ML-HSE06 hybrid DFT predicts that a Bi vacancy in Bi8Te9S3 [I4/mmm, no. 139] (remark: further charges may be stable) has a donor level (0/+1) above Ev of 0.2 eV.
ML-r²SCAN+rVV10 with HSE06 band edges gives Sr on the Ag site in AgInGeTe4 [I-4, no. 82] (remark: further charges may be stable) a donor level (0/+1) above Ev of 1.2 eV.